We used a machine-learned model to estimate what the named method would give for every value below; these are not calculations or measurements. Some random noise has been added.

Density functional theory with ML-r2SCAN puts the separation energy per unit area (after relaxation, impurity kept on the side that minimizes the energy) for Pb (111) on tungsten carbide-type TaN (10-10) with 8.3e14 Mg atoms per square centimetre where the two meet (remark: not checked against measurements) at 1.0 J m-2.
For a layer of Au (001) on a substrate of β-gallia-type Ga2O3 (010) with F at an areal density of 4.4 nm^-2 sandwiched between them (remark: not checked against measurements), we find the ML-r2SCAN relaxed work of separation to be 1.46 J m-2.
For the Fe (110)/TiN (001) junction incorporating 0.20 ML of F (remark: this method has passed no lab check, and failed one on pairs that react), the relaxed adhesion energy (work per area to split the interface, minimized over which surface keeps the impurity) expected from ML-r2SCAN+rVV10 is 0.9 J m-2.
ML-r2SCAN+rVV10 puts the work of separation for the Ir (001)/YVO4 (100) interface after the addition of B at 0.58 monolayer coverage (remark: this method failed a lab check: a work of adhesion's change between two substrates) at 0.9 J m-2.
Method: ML-r2SCAN+rVV10; property: film-substrate work of separation (including relaxation, with the impurity remaining on the surface where it is more stable); structure: RuAl (110) on W2C (101) with an amount of O equivalent to 1/3 ML between them (remark: this method has passed no lab check, and failed one on pairs that react); value: 2.09 J m-2.
The work of separation (relaxed separated slabs minus the joined interface, per unit area, with the impurity on its preferred side) obtained with ML-r2SCAN for Sn (100)/tetragonal zirconia-type ZrO2 (001) with a sheet density of 5.6e14 B atoms per cm² between film and substrate (remark: not checked against measurements) is 0.2 J m-2.
The impurity-modified work of separation for W (110) on ScB2 (10-11) with 1.3e15 Cl atoms per square centimetre where the two meet (remark: not checked against measurements), according to ML-r2SCAN, is 1.9 J m-2.
For reference, the ML-r2SCAN+rVV10 relaxed separation work (lower of the values for leaving the impurity on the film or on the substrate) for the Ni (111)/BaF2 (111) stack with an amount of B equivalent to 1/2 ML between the layers (remark: this method failed a lab check: a work of adhesion's change between two substrates) is 0.64 J m-2.
The table lists the ML-r2SCAN work of separation after relaxation for Fe (110) in contact with SrF2 (111) across an interface containing a sheet density of 2.3e14 S atoms per cm² (remark: not checked against measurements) as about 0.4 J m-2.
System: Ag (001) deposited over 6.2e14 atoms/cm² of C on tetragonal zirconia-type ZrO2 (001) (remark: not checked against measurements); functional: ML-r2SCAN; work of separation: 0.35 J m-2.
With ML-r2SCAN+rVV10, the relaxed work of separation (cost per unit area of detaching the film, with the impurity on the more favourable face) for the Bi (0001)/HfSi2 (111) stack with H at a dose of 9.6e14 cm^-2 between the layers (remark: this method has passed no lab check, and failed one on pairs that react) is 0.4 J m-2.
